Estimates, from a fitted model

Columns: ML-estimated formation enthalpy [eV/atom]; ML-estimated bulk modulus B [GPa]; ML-estimated shear modulus [gigapascals]; ML-estimated highest Raman-active frequency [cm-1]; ML-estimated Debye temperature [kelvin]
Cu3AuSe2 -0.16, 75, 18.4, 240, 182
Hf4O3 -2.42, 209, 105, 510, 361
LiSrN -0.60, 60, 30.9, 610, 372
LuMgAu4 -0.64, 117, 42.3, 220, 198
Al4Fe -0.24, 114, 68, 420, 529
KTcTe4 -0.41, 18.8, 8.8, 250, 133
K3Na6LiMo2O11 -2.03, 41.4, 21.7, 840, 355
Ni2Ge (dinickel germanide) -0.31, 178, 49.1, 290, 339
NdAl2Ga6Sb9 -0.33, 59, 29.7, 330, 259
Sr3Sb2 (tristrontium diantimonide) -1.14, 34.6, 19.1, 150, 198
Cs2RuBr6 -1.23, 11.6, 5.7, 240, 110
Fe4O11.37F0.63 -0.95, 34.1, 20.9, 1000, 344
SiSb3 0.01, 39.8, 22.3, 320, 214
YTe4Co3 -0.55, 55, 27.3, 240, 223
Yb2Zr2O7 -3.76, 182, 92, 750, 506
NiHg4 -0.01, 58, 20.3, 190, 137
CdO2 -0.84, 131, 41.3, 840, 370
TlSn2Br5 -0.87, 18.0, 8.8, 160, 128
ErCrBr6 -1.54, 15.7, 9.6, 280, 152
RuAl2Pt -0.94, 221, 106, 340, 426
V2Al5 -0.26, 122, 95, 400, 673
NaPd2 -0.19, 103, 38.0, 250, 273
Sr3InN3 -0.70, 70, 36.6, 570, 315
HfRh2 (space group Pnnm) -0.78, 211, 81, 250, 293
LaF (lanthanum monofluoride) -2.89, 77, 36.0, 230, 279
TlNbO3 -2.29, 69, 39.7, 710, 298
CeV2 0.02, 74, 19.3, 290, 184
NaBrO2F2 -1.10, 21.6, 12.0, 770, 253
Li7BTe2H6 -0.59, 22.5, 17.3, 1700, 330
CaSeO3 (calcium selenite) -2.12, 61, 33.8, 810, 381
IrGe3 -0.11, 129, 54, 260, 291
CuI2 (copper(II) iodide) -0.23, 17.6, 8.8, 180, 134